# Approximate values from a learned model for real and hypothetical materials (not simulated directly)

Mo2O4(As2O7) [Pnma] / ML-r²SCAN shifted to the HSE06 gap / photovoltaic efficiency limit of a 0.5 μm film from direct optical transitions: 0 %
KH$_2$PTe$_3$ [Pna2$_1$] / ML-r²SCAN shifted to the HSE06 gap / photovoltaic efficiency limit of a 0.5 μm film from direct optical transitions: 25 %
ZnZrN2 [P3m1] / ML-r²SCAN shifted to the HSE06 gap / photovoltaic efficiency limit of a 0.5 μm film from direct optical transitions: 1 %
La$_2$NiCrO$_6$ [P$\bar{1}$] / ML-r²SCAN+U shifted to the HSE06 gap / photovoltaic efficiency limit of a 0.5 μm film from direct optical transitions: 17 %
Sr$_2$SeS$_8$O$_{28}$ [P2$_1$/c] / ML-r²SCAN shifted to the HSE06 gap / photovoltaic efficiency limit of a 0.5 μm film from direct optical transitions: 0 %
HfMgPdO$_4$ [Imma] / ML-r²SCAN+U shifted to the HSE06 gap / photovoltaic efficiency limit of a 0.5 μm film from direct optical transitions: 5 %
Li$_2$Al$_2$O$_3$F$_2$ [C2/m] / ML-r²SCAN shifted to the HSE06 gap / photovoltaic efficiency limit of a 0.5 μm film from direct optical transitions: 0 %
HoInP$_8$O$_{23}$ [P$\bar{1}$] / ML-r²SCAN shifted to the HSE06 gap / photovoltaic efficiency limit of a 0.5 μm film from direct optical transitions: 0 %
NaMnO(PO$_4$) [P1] / ML-r²SCAN+U shifted to the HSE06 gap / photovoltaic efficiency limit of a 0.5 μm film from direct optical transitions: 15 %
Br₂CeSe₂ [No. 12] / ML-r²SCAN+rVV10 shifted to the HSE06 gap / photovoltaic efficiency limit of a 0.5 μm film from direct optical transitions: 28 %
Ca$_2$Hf$_3$Ag$_6$PtS$_{12}$ [Pca2$_1$] / ML-r²SCAN+rVV10 shifted to the HSE06 gap / photovoltaic efficiency limit of a 0.5 μm film from direct optical transitions: 21 %
Li$_5$Sc$_2$V$_3$O$_{10}$ [P2] / ML-r²SCAN+U shifted to the HSE06 gap / photovoltaic efficiency limit of a 0.5 μm film from direct optical transitions: 8 %